Machine-learning estimates, not calculations

Compound & Functional & Remark & Work of separation [J/m²] \\
\hline
Cmcm Hf3AlN(001) on P63/mmc Ho(0001) & surrogate r²SCAN+rVV10 & - & 2.88 \\
Ir(111)/Pt6Si5(001) junction & surrogate r²SCAN+rVV10 & - & 4.62 \\
Ru2B3(10-12)/PtF4(110) junction & surrogate r²SCAN+rVV10 & this method failed a lab check: work of separation & 2.49 \\
Zr3O(0001)/SmRh(111) junction & surrogate r²SCAN+rVV10 & - & 3.62 \\